# Predictions of a model fitted to DFT for real and hypothetical materials

Calculations on a dilute Ga impurity in Ge (I4_1/amd, no. 141) with ML-r2SCAN yield a solution energy relative to the elemental solute of 0.08 eV.
With ML-r2SCAN, we obtain for amorphous Fe46Zr28Co19Ta7 (remark: a learned potential made the glass; the modulus is about 15% above a fully relaxed glass's) a Young's modulus of 112 GPa.
Calculations on C20H22Ag2F12Sr4S4 (P-1) with ML-HSE06 yield an estimated bandgap of 4.22 eV.
Calculations on amorphous As44S56 with an ML model of a learned potential yield a dens. of 3.06 g/cc.